Calculated results with some random noise added

approximate HSE06 hybrid DFT predicts that Al on Hf's site next to Zr on Hf's site in HfO2 in Pca21 has an association energy for Al_Hf× + Zr_Hf× -> (Al_Hf–Zr_Hf)× (positive if bound) of -0.19 eV.